# Learned estimates of DFT results for known or invented materials (not simulated directly)

We ran ML-r2SCAN+rVV10 on P63/mmc Hf3Al3C5(0001) on Cmce FeSi2(110) (remark: this method failed a lab check) and found that its W_sep is 2.98 J/m^2.